# Predictions of a model fitted to DFT (not first-principles results)

ML-r2SCAN gives the Ba<sub>3</sub>Ni<sub>10</sub>BiSe<sub>13</sub>(110) surface in P2<sub>1</sub>3 a surface energy per unit area of 0.54 J/m2. ML-r2SCAN+rVV10 gives the Sc<sub>2</sub>Ni<sub>15</sub>O<sub>16</sub>F(21-30) surface in P-6m2 a surface energy per unit area of 1.81 J/m2.